The room-temperature ML-estimated band gap energy for Pb₀.₉Eu₀.₁S is approximately 0.72 eV.
The room-temperature ML-estimated enthalpy of formation for Ba5Ta3ClO12 is approximately -3.21 eV per atom.
The room-temperature ML-estimated lattice constant c for Dy₃BMoO₉ (#173) is approximately 5.68 Å.
The room-temperature ML-estimated band gap energy for Mg(CdAs)₂ is approximately 0.67 eV.
The room-temperature ML-estimated compressional wave velocity for HoBa₉TlAs₆O₂₆ is approximately 4.32 km/s.
The room-temperature ML-estimated atomic volume Ω for GaAs4Se8 is approximately 26.6 Å³ per atom.
The room-temperature ML-estimated thermal conductivity for CsYTi₂O₆ is approximately 1.57 W/(m K).
The room-temperature ML-estimated enthalpy of formation for ordered Cs₁.₅K₀.₅WS₄ is approximately -1.11 eV per atom.
The room-temperature ML-estimated band gap energy for Y₄Ga₂O₉ is approximately 5.20 eV.
The room-temperature ML-estimated band gap energy for K₂Mg₀.₇₅Hg₂.₂₅Ge₂S₈ is approximately 3.39 eV.
The room-temperature ML-estimated enthalpy of formation for Sr₃Hf₂GeO₉ is approximately -3.42 eV per atom.
The room-temperature ML-estimated elastic stiffness constant C12 for Y₀.₇₂Hf₀.₂₈O₁.₉₀₉ is approximately 66 GPa.